Estimates from a network trained on simulations for materials that may not exist

Task: estimate the ML-r2SCAN+rVV10 result for LaOsP in P4/nmm.
Answer: shear modulus 48.9 GPa